Wherever a method is named below, the value is a machine-learned estimate of what it would give, not a calculation or measurement. Some random noise has been added.

The estimated HSE06 prediction for the neutral-pair binding energy (positive when the pair is more stable than its separate neutral parts) of a single Hf interstitial with one As atom in place of a host Si atom as its nearest neighbour in SiGe, ordered as zinc blende (the real alloy is random) is 0.3 eV.
We report the estimated HSE06 pair binding strength (energy by which the neutral pair lies below its separate neutral constituents) for a substitutional Mn atom with Zn on the Si sublattice as its nearest neighbour in Si (Fd-3m) as about 0.9 eV.
For a single La atom replacing Ge as a nearest neighbour of an extra Au atom between lattice sites in germanium (remark: all defects neutral), the defect-pair binding energy at the estimated HSE06 level of theory is about 2.06 eV.
Method: estimated HSE06; property: pair binding energy (neutral charge states, negative if unbound); structure: Fe occupying one Si site directly beside In substituting for Ge in SiGe, ordered as zinc blende (the real alloy is random); value: about 0.5 eV.
For the nearest-neighbour pair of a single Cu atom replacing Ge and an interstitial Ni atom in Ge, we find the estimated HSE06 neutral-pair binding energy to be about 1.3 eV.
At the estimated HSE06 level, the pair dissociation energy (energy needed to split the neutral pair into isolated neutral defects) for the first-neighbour pair formed by an interstitial F atom and Cu at an interstitial site in Si (Fd-3m) is 0.4 eV.
The estimated HSE06 result for the complex binding energy (sum of the two neutral formation energies minus that of the neutral pair) of the Ag_Si substitutional defect with interstitial Hf as its nearest neighbour in Si (Fd-3m) is 1.5 eV.
